Estimates from a network trained on simulations for possibly hypothetical materials (not simulated directly)

Calculations on amorphous Ta58Si23Mn19 oxynitride with 28% N with ML-r2SCAN+rVV10 (remark: a learned potential made the glass) yield a volumetric mass density of 6.57 g/cc.
With ML-r2SCAN+rVV10, we obtain for amorphous SiO<sub>2</sub>-B<sub>2</sub>O<sub>3</sub>-Al<sub>2</sub>O<sub>3</sub>-ZrO<sub>2</sub> (20.5 mol% B<sub>2</sub>O<sub>3</sub>, 12.8 mol% ZrO<sub>2</sub> and 7.7 mol% Al<sub>2</sub>O<sub>3</sub>, balance SiO<sub>2</sub>) (remark: a learned potential made the glass) a volumetric mass density of 2.45 g/cc.
With ML-r2SCAN+rVV10, we obtain for amorphous In<sub>6</sub>Se<sub>70</sub>Si<sub>24</sub> (remark: a learned potential made the glass) a volumetric mass density of 3.68 g/cc.
With ML-r2SCAN+rVV10, we obtain for amorphous Ga<sub>16</sub>Si<sub>75</sub>Te<sub>9</sub> (remark: a learned potential made the glass) a volumetric mass density of 3.81 g/cc.
With ML-r2SCAN+rVV10, we obtain for amorphous Sn45Hf28In27 oxide (remark: a learned potential made the glass) a volumetric mass density of 7.46 g/cc.
Calculations on amorphous P84B9Al7 with ML-r²SCAN (remark: a learned potential made the glass) yield a volumetric mass density of 3.09 g/cc.
With ML-r²SCAN, we obtain for amorphous Co<sub>31</sub>Fe<sub>57</sub>P<sub>12</sub> (remark: a learned potential made the glass) a volumetric mass density of 7.69 g/cc.
Calculations on amorphous HfO<sub>2</sub>-SiO<sub>2</sub>-WO<sub>3</sub> (43 mol% SiO<sub>2</sub> and 6 mol% WO<sub>3</sub>, balance HfO<sub>2</sub>) with ML-r2SCAN+rVV10 (remark: a learned potential made the glass) yield a volumetric mass density of 5.86 g/cc.
Calculations on amorphous Ge15Sb22Se63 with ML-r2SCAN+rVV10 (remark: a learned potential made the glass) yield a volumetric mass density of 4.70 g/cc.
With ML-r2SCAN+rVV10, we obtain for amorphous Ta<sub>0.87</sub>Ba<sub>0.07</sub>Ga<sub>0.06</sub>O<sub>2.335</sub> (remark: a learned potential made the glass) a volumetric mass density of 7.28 g/cc.
With ML-r2SCAN+rVV10, we obtain for amorphous SnO<sub>2</sub>-In<sub>2</sub>O<sub>3</sub>-ZnO-HfO<sub>2</sub> (21.2 mol% In<sub>2</sub>O<sub>3</sub>, 9.7 mol% ZnO and 6.1 mol% HfO<sub>2</sub>, balance SnO<sub>2</sub>) (remark: a learned potential made the glass) a volumetric mass density of 6.81 g/cc.
Calculations on amorphous Zr<sub>0.81</sub>La<sub>0.19</sub>O<sub>x</sub>N<sub>y</sub> (N/(N+O) = 0.23) with ML-r2SCAN+rVV10 (remark: a learned potential made the glass) yield a volumetric mass density of 5.68 g/cc.